| compound | space group | case | functional | result |
|---|---|---|---|---|
| Ba2Y4SeS7 | P222 | at 300 K | ML-r2SCAN | lattice thermal conductivity κl in the absence of isotopic disorder 2.4 W/mK |
| monoclinic Cs₂SnSi₃As₆ | C2/c, No. 15 | temperature: 300 | ML-r2SCAN | isotopically pure average lattice thermal conductivity at room temperature (r2SCAN, BTE) 1.0 W/mK |